According to ML-r2SCAN with HSE06 band edges, the ZnO(000-1)–CaGe interface (remark: this method failed a lab check) has an n-type Schottky barrier of -0.02 eV. At the ML-r2SCAN on a learned potential's paths level, La vacancy migration in LaRhS2 [P41, tetragonal] (path: the easiest) shows a migration energy ΔEm of 1.93 eV. According to ML-DFT-PBEsol, EuPt2 [Fd-3m, cubic] has a bulk resistivity at room temperature of 23.8 μΩ·cm. At the ML-r2SCAN+rVV10 level, monolayer MoSe2 on 1T-TaS2 shows an unrelaxed interfacial cleavage energy of 0.34 J/m². At the ML-r2SCAN with HSE06's shift level, amorphous GaAsTeSe (atomic ratio Ga:As:Te:Se = 26:16:48:10) (remark: a learned potential made the glass; this method failed a lab check) shows a predicted optical band gap Eg from the Tauc plot of 0.88 eV. According to ML-r2SCAN+rVV10, C6F10Ag2Cl2N2S2 [P2/c] has a ΔHf of -0.82 eV atom⁻¹. According to ML-r2SCAN with HSE06's shift, amorphous Si75B25 oxynitride with 17% N (remark: a learned potential made the glass; this method failed a lab check) has a predicted optical band gap Eg from the Tauc plot of 5.94 eV. According to ML-DFT-r2SCAN, Cd4GaMg [P6/mmm, hexagonal] has an unscreened plasma frequency ωp from the r²SCAN functional of 7.92 eV.